# Predictions of a model fitted to DFT for possibly hypothetical materials (not first-principles results)

With ML-r²SCAN+rVV10, we obtain for Th7MoH8Se7S in P-3m1, trigonal a magnitude of the spin polarization at the Fermi level of 12 %.